Estimates for ideal, clean interfaces

Formula & Method & Remark & Result \\
\hline
Cmcm Pd3Te2(110) on R-3m Bi(0001) & ML-estimated r²SCAN+rVV10 & - & interface separation energy 0.85 J/m^2 \\
D022 NbGa3(101)/tetragonal NbAs(103) stack & ML-estimated r²SCAN+rVV10 & - & interface separation energy 2.13 J/m^2 \\
Cu3Au(111) on top of rock salt-structured NaCl(001) & ML-estimated r²SCAN+rVV10 & this method failed a lab check: a work of adhesion's change between two substrates & work of interfacial separation per unit area 0.44 J/m^2 \\
P-3m1 PdTe2(0001) on 4H SiC(0001)A & ML-estimated r²SCAN+rVV10 & this method failed a lab check: work of separation & interface separation energy 1.41 J/m^2 \\
trigonal SnS2(0001)/zircon-type CaCrO4(100) stack & ML-estimated r²SCAN+rVV10 & - & interface separation energy 0.27 J/m^2 \\
I4/mmm CaO2(001) on Fm-3m MgO(100) & ML-estimated r²SCAN+rVV10 & - & interface separation energy 0.46 J/m^2 \\
Cr(110) on top of B-terminated rhenium diboride-structured ReB2(0001) & ML-estimated r²SCAN+rVV10 & this method has passed no lab check, and failed one on pairs that react & work of interfacial separation per unit area 4.43 J/m^2 \\
cubic LaRh2(100)/cubic C(100) stack & ML-estimated r²SCAN+rVV10 & this method failed a lab check: work of separation & interface separation energy 4.84 J/m^2 \\
cubic RuAl(110)/cubic LaNi2(111) stack & ML-estimated r²SCAN+rVV10 & - & interface separation energy 2.97 J/m^2 \\
Mn5Si3-type Y5Si3(0001)/α-Al(111) stack & ML-estimated r²SCAN+rVV10 & - & interface separation energy 1.98 J/m^2 \\
β-Mo2N(101)/C49 ZrSi2(010) stack & ML-estimated r²SCAN+rVV10 & - & interface separation energy 4.93 J/m^2 \\
tetragonal BaSrTi2O6(100) [perovskite (110)]/tetragonal ZnGeP2(110) stack & ML-estimated r²SCAN+rVV10 & - & interface separation energy 1.02 J/m^2 \\